Estimates for ideal, clean interfaces

Calculations on tetragonal TaO2(110) grown on rutile RuO2(110) with ML-r²SCAN+rVV10 yield an interface separation energy of 2.26 J/m².
With ML-r²SCAN+rVV10, we obtain for P4/mmm FePt(001) on Pm-3m HoRh(111) an interface separation energy of 4 J/m².